Machine-learning estimates for real and hypothetical materials (not first-principles results)

At the ML-r²SCAN level, the (110) surface of orthorhombic perovskite LaTiO2N (Imma) (from the bulk band edges) shows an ionisation energy of 4.73 eV.
According to ML-r²SCAN, the (110) surface of HfIrSb (F-43m) (from the bulk band edges) has an ionisation energy of 4.29 eV.